# Predictions of a model fitted to DFT (not simulated directly)

an ML model of a dielectric-dependent hybrid + spin-orbit coupling gives a NaSbO3/CaSnO3 heterostructure, strained to PrScO3 (001) (remark: this method failed a lab check) a band offset CBM(CaSnO3) − CBM(NaSbO3) of 1.7 eV.
an ML model of a dielectric-dependent hybrid + spin-orbit coupling predicts that AgTaO3/CaHfO3 on BaZrO3(001) (remark: this method failed a lab check) has a band offset CBM(CaHfO3) − CBM(AgTaO3) of 2.3 eV.
an ML model of a dielectric-dependent hybrid + spin-orbit coupling predicts that β-Al0.75In0.5Ga0.75O3/β-Al1.5In0.5O3 on β-Al1.25In0.25Ga0.5O3(001) (remark: this method failed a lab check) has a band offset CBM(β-Al1.5In0.5O3) − CBM(β-Al0.75In0.5Ga0.75O3) of 0.8 eV.
an ML model of a dielectric-dependent hybrid + spin-orbit coupling predicts that a SrGeO3/AgTaO3 heterostructure, strained to KTaO3 (001) (remark: this method failed a lab check) has a band offset CBM(AgTaO3) − CBM(SrGeO3) of 1.5 eV.
an ML model of a dielectric-dependent hybrid + spin-orbit coupling gives β-AlGaO3/β-AlIn0.25Ga0.75O3 on β-Ga2O3(−201) (remark: this method failed a lab check) a band offset CBM(β-AlIn0.25Ga0.75O3) − CBM(β-AlGaO3) of -0.2 eV.
an ML model of a dielectric-dependent hybrid + spin-orbit coupling predicts that a Ba0.5Ca0.5Hf0.25Ti0.75O3/LaLuO3 heterostructure, strained to NdScO3 (001) (remark: this method failed a lab check) has a band offset CBM(LaLuO3) − CBM(Ba0.5Ca0.5Hf0.25Ti0.75O3) of 3.4 eV.
an ML model of a dielectric-dependent hybrid + spin-orbit coupling gives a SrZr0.75Ge0.25O3/K0.5Na0.5TaO3 heterostructure, strained to SrSnO3 (001) (remark: this method failed a lab check) a band offset CBM(K0.5Na0.5TaO3) − CBM(SrZr0.75Ge0.25O3) of -2.0 eV.
an ML model of a dielectric-dependent hybrid + spin-orbit coupling predicts that a Ba0.5Sr0.5ZrO3/LaAl0.25Lu0.75O3 heterostructure, strained to KTaO3 (001) (remark: this method failed a lab check) has a band offset CBM(LaAl0.25Lu0.75O3) − CBM(Ba0.5Sr0.5ZrO3) of 1.8 eV.
an ML model of a dielectric-dependent hybrid + spin-orbit coupling gives a BiScO3/SrSnO3 heterostructure, strained to KNbO3 (001) (remark: this method failed a lab check) a band offset CBM(SrSnO3) − CBM(BiScO3) of -0.5 eV.
an ML model of a dielectric-dependent hybrid + spin-orbit coupling gives a β-Al0.75Ga1.25O3/β-AlGaO3 heterostructure, strained to β-Al0.5Ga1.5O3 (−201) (remark: this method failed a lab check) a band offset CBM(β-AlGaO3) − CBM(β-Al0.75Ga1.25O3) of 0.3 eV.
an ML model of a dielectric-dependent hybrid + spin-orbit coupling gives a β-In0.5Ga1.5O3/β-Al0.25Ga1.75O3 heterostructure, strained to β-Al1.25In0.25Ga0.5O3 (001) (remark: this method failed a lab check) a band offset CBM(β-Al0.25Ga1.75O3) − CBM(β-In0.5Ga1.5O3) of 0.6 eV.
an ML model of a dielectric-dependent hybrid + spin-orbit coupling gives KNbO3/BaZrO3 on Sr0.5Pb0.5Hf0.75Ti0.25O3(001) (remark: this method failed a lab check) a band offset CBM(BaZrO3) − CBM(KNbO3) of 2.0 eV.
an ML model of a dielectric-dependent hybrid + spin-orbit coupling predicts that an YLuO3/LaScO3 heterostructure, strained to Sr0.5Pb0.5Zr0.5Sn0.5O3 (001) (remark: this method failed a lab check) has a band offset CBM(LaScO3) − CBM(YLuO3) of -0.6 eV.
an ML model of a dielectric-dependent hybrid + spin-orbit coupling predicts that a β-In0.5Ga1.5O3/β-Al0.75In0.25GaO3 heterostructure, strained to β-Ga2O3 (001) (remark: this method failed a lab check) has a band offset CBM(β-Al0.75In0.25GaO3) − CBM(β-In0.5Ga1.5O3) of 0.8 eV.
an ML model of a dielectric-dependent hybrid + spin-orbit coupling predicts that a La0.5Bi0.5Ga0.25Sc0.75O3/Sr0.5Pb0.5HfO3 heterostructure, strained to Sr0.5Pb0.5HfO3 (001) (remark: this method failed a lab check) has a band offset CBM(Sr0.5Pb0.5HfO3) − CBM(La0.5Bi0.5Ga0.25Sc0.75O3) of 0.6 eV.
an ML model of a dielectric-dependent hybrid + spin-orbit coupling predicts that β-AlIn0.25Ga0.75O3/β-Al1.5In0.25Ga0.25O3 on β-Al1.25Ga0.75O3(001) (remark: this method failed a lab check) has a band offset CBM(β-Al1.5In0.25Ga0.25O3) − CBM(β-AlIn0.25Ga0.75O3) of 0.4 eV.
an ML model of a dielectric-dependent hybrid + spin-orbit coupling predicts that a β-Al0.5Ga1.5O3/β-Al1.25In0.25Ga0.5O3 heterostructure, strained to β-Al0.75In0.5Ga0.75O3 (001) (remark: this method failed a lab check) has a band offset CBM(β-Al1.25In0.25Ga0.5O3) − CBM(β-Al0.5Ga1.5O3) of 0.3 eV.
an ML model of a dielectric-dependent hybrid + spin-orbit coupling predicts that a La0.5Y0.5ScO3/LaScO3 heterostructure, strained to PbSnO3 (001) (remark: this method failed a lab check) has a band offset CBM(LaScO3) − CBM(La0.5Y0.5ScO3) of 0.0 eV.
an ML model of a dielectric-dependent hybrid + spin-orbit coupling gives PbZr0.5Ti0.5O3/SrZr0.25Hf0.75O3 on PbHfO3(001) (remark: this method failed a lab check) a band offset CBM(SrZr0.25Hf0.75O3) − CBM(PbZr0.5Ti0.5O3) of 1.8 eV.
an ML model of a dielectric-dependent hybrid + spin-orbit coupling gives an YInO3/BiScO3 heterostructure, strained to KTaO3 (001) (remark: this method failed a lab check) a band offset CBM(BiScO3) − CBM(YInO3) of -0.6 eV.
an ML model of a dielectric-dependent hybrid + spin-orbit coupling predicts that β-Al0.25In0.5Ga1.25O3/β-AlGaO3 on β-Al0.75In0.5Ga0.75O3(001) (remark: this method failed a lab check) has a band offset CBM(β-AlGaO3) − CBM(β-Al0.25In0.5Ga1.25O3) of 0.9 eV.
an ML model of a dielectric-dependent hybrid + spin-orbit coupling gives KNbO3/SrZr0.75Hf0.25O3 on SrHf0.5Ti0.5O3(001) (remark: this method failed a lab check) a band offset CBM(SrZr0.75Hf0.25O3) − CBM(KNbO3) of 2.6 eV.
an ML model of a dielectric-dependent hybrid + spin-orbit coupling gives a β-AlIn0.5Ga0.5O3/β-Al0.25Gd0.25Sc1.5O3 heterostructure, strained to β-Ga2O3 (−201) (remark: this method failed a lab check) a band offset CBM(β-Al0.25Gd0.25Sc1.5O3) − CBM(β-AlIn0.5Ga0.5O3) of 1.2 eV.
an ML model of a dielectric-dependent hybrid + spin-orbit coupling gives a β-Al0.75In0.25GaO3/β-Al1.5Ga0.5O3 heterostructure, strained to β-Ga2O3 (010) (remark: this method failed a lab check) a band offset CBM(β-Al1.5Ga0.5O3) − CBM(β-Al0.75In0.25GaO3) of 1.0 eV.
an ML model of a dielectric-dependent hybrid + spin-orbit coupling gives a SrGeO3/LaAlO3 heterostructure, strained to SrHf0.75Sn0.25O3 (001) (remark: this method failed a lab check) a band offset CBM(LaAlO3) − CBM(SrGeO3) of 3.0 eV.
an ML model of a dielectric-dependent hybrid + spin-orbit coupling gives a PbTiO3/PbSnO3 heterostructure, strained to PbHf0.25Ti0.75O3 (001) (remark: this method failed a lab check) a band offset CBM(PbSnO3) − CBM(PbTiO3) of 0.2 eV.
an ML model of a dielectric-dependent hybrid + spin-orbit coupling predicts that a La0.5Bi0.5InO3/Ba0.5Pb0.5Zr0.5Sn0.5O3 heterostructure, strained to SrTiO3 (001) (remark: this method failed a lab check) has a band offset CBM(Ba0.5Pb0.5Zr0.5Sn0.5O3) − CBM(La0.5Bi0.5InO3) of -0.2 eV.
an ML model of a dielectric-dependent hybrid + spin-orbit coupling gives a K0.5Ag0.5NbO3/LaGaO3 heterostructure, strained to CaTiO3 (001) (remark: this method failed a lab check) a band offset CBM(LaGaO3) − CBM(K0.5Ag0.5NbO3) of 2.7 eV.
an ML model of a dielectric-dependent hybrid + spin-orbit coupling predicts that a β-Al0.5In0.25Ga1.25O3/β-AlGaO3 heterostructure, strained to β-Al0.5In0.5GaO3 (001) (remark: this method failed a lab check) has a band offset CBM(β-AlGaO3) − CBM(β-Al0.5In0.25Ga1.25O3) of 0.6 eV.
an ML model of a dielectric-dependent hybrid + spin-orbit coupling gives β-AlIn0.25Ga0.75O3/β-In0.5Ga1.5O3 on β-Ga2O3(001) (remark: this method failed a lab check) a band offset CBM(β-In0.5Ga1.5O3) − CBM(β-AlIn0.25Ga0.75O3) of -0.9 eV.
an ML model of a dielectric-dependent hybrid + spin-orbit coupling predicts that a KTaO3/LaAl0.5Lu0.5O3 heterostructure, strained to AgNb0.75Sb0.25O3 (001) (remark: this method failed a lab check) has a band offset CBM(LaAl0.5Lu0.5O3) − CBM(KTaO3) of 3.1 eV.
an ML model of a dielectric-dependent hybrid + spin-orbit coupling predicts that a β-In0.5Ga1.5O3/β-Al0.75Ga1.25O3 heterostructure, strained to β-Al0.5Ga1.5O3 (010) (remark: this method failed a lab check) has a band offset CBM(β-Al0.75Ga1.25O3) − CBM(β-In0.5Ga1.5O3) of 1.4 eV.